Estimates from a network trained on simulations (not first-principles results)

| Formula | Space group | System | Theory | Remark | Result |
|---|---|---|---|---|---|
| BaAu2Ge2 | P4/nmm | - | ML-r²SCAN | - | ωp 4.69 eV |
| AlN(10-10)–MgEr interface | - | - | ML-r²SCAN | - | specific interface energy γi 0.99 J m-2 |
| Rb3LaCl6 | P2_1/c, no. 14 | neutral vacancy on the Cl sublattice (VCl), under chlorine-rich conditions | ML-r2SCAN+rVV10 | - | formation energy 4.72 eV |
| Sn8PtSr7O24 | P4/mmm, no. 123 | - | ML-r²SCAN | - | bulk modulus B0 169 GPa |
| La5Ta | C2/m | (010) surface | ML-r²SCAN | - | surface energy per unit area 0.75 J m-2 |
| IrNi4Ta2 | C2/m, no. 12 | - | ML-r²SCAN | - | ΔEf -0.35 eV atom⁻¹ |
| Sb(0001)/rock salt-structured BaO(001) | - | - | ML-r2SCAN+rVV10 | this method failed a lab check | interfacial cleavage energy 0.39 J m-2 |
| Si0.49Al0.44La0.07O0.946N0.532 glass | - | - | ML-r²SCAN | a learned potential made the glass | formation energy -2.34 eV atom⁻¹ |
| PbTm2Te (100) | I4_1/amd, no. 141 | - | ML-r2SCAN+rVV10 | - | work function Φ 3.83 eV |
| bilayer CoCl2 | - | - | ML-r2SCAN+rVV10 | this method failed a lab check | reversible work of separation per unit interface area 0.207 J m-2 |
| Ti3ScCu2S8 | R-3m, no. 166 | - | ML-r²SCAN | - | predicted VBM–CBM gap 0.00 eV |
| VNa2RbS4 | Pmn2_1, no. 31 | vacancy on the S sublattice (v_S) | ML-r2SCAN+rVV10 with HSE06 band edges | further charges may be stable | trap level Et − Ev (0/−) 2.59 eV |
| Sn3PbSeBr6 | P-1 | - | ML-r2SCAN+rVV10 | - | ΔEf -0.81 eV atom⁻¹ |
| Mn2NiN2 | C2/m, no. 12 | - | ML-r²SCAN | - | modulus of rigidity (G) 83 GPa |
| cubic ZnS(110)/Ruddlesden-Popper Ba2ZrS4(001) junction | - | - | ML-r2SCAN+rVV10 | this method failed a lab check | work of separation (WoS) 0.51 J m-2 |
| YOHS | P2_1/m, no. 11 | - | ML-r²SCAN | - | electron band mass 0.97 m_0 |
| MgB4O7 | Pmn21 | - | an ML model of a calculation of effective masses (r2SCAN on HSE06's structure, without spin-orbit coupling) | - | average hole effective mass 4.3 m_0 |
| amorphous SiO2/HfO2 with a mixed-oxide dipole layer (75% Ac, 25% Be) | - | - | ML-r²SCAN | a learned potential made the glass; this method failed a lab check; the HfO2 is largely crystalline | Vt shift -0.493 V |
| 1L BiOCl in contact with TiN(110) | - | - | ML-r2SCAN+rVV10 | - | unrelaxed work of adhesion 1.48 J m-2 |
| SiGe(110)–NbRh3 interface | - | - | ML-r2SCAN with HSE06 band edges | this method failed a lab check | Ec − EF at the interface 0.76 eV |
| ScAu2Bi | Fm-3m | (110) surface | ML-r2SCAN+rVV10 | - | work function Φ 4.28 eV |
| tetragonal LaCuOS(001)/cubic Rb2Te(111) interface | - | - | ML-r2SCAN+rVV10 with HSE06 band edges | - | valence band lineup (LaCuOS measured from Rb2Te) 0.62 eV |
| Sn4Tc9Mn15Hf2 (10-12) | P6_3/mcm, no. 193 | - | ML-GGA-PBEsol | - | work function Φ 4.29 eV |
| V2Ba4TeO12 | R3m, no. 160 | vacancy on the vanadium sublattice (v_V) | ML-HSE | further charges may be stable | trap level Et − Ev (+/0) 1.38 eV |
| Hg2BaMg2S5 | I-4m2, no. 119 | - | ML-r²SCAN | - | high-frequency dielectric constant ε∞ (r2SCAN) 5.58 |
| BiNi12Co3 | P4/mmm, no. 123 | - | ML-r²SCAN | - | ΔEf 0.07 eV atom⁻¹ |
| Zn3Hf2GeO9 | Cmcm, no. 63 | at a temperature of 300 K | ML-r²SCAN | - | isotopically pure lattice thermal conductivity 5.9 W/(m·K) |
| AlAgNa2P2 | Ibam, no. 72 | - | ML-r2SCAN+rVV10 | - | modulus of rigidity (G) 27.5 GPa |
| cubic SrF2(111)/orthorhombic Zr2Se(010) junction | - | - | ML-r2SCAN+rVV10 | this method failed a lab check | work of separation (WoS) 0.91 J m-2 |
| Cu3FrTeS | P3m1, no. 156 | - | ML-r2SCAN+rVV10 | - | hole effective mass 0.69 m_0 |
| Ge8Te92 glass | - | - | ML-r2SCAN+rVV10 | a learned potential made the glass | formation energy 0.12 eV atom⁻¹ |
| Zr3Mg15DySi3 (01-12) | R-3m, no. 166 | - | ML-BEEF-vdW, on RPBE's structures | - | adsorption energy ΔE_O calculated with the BEEF-vdW functional -2.53 eV |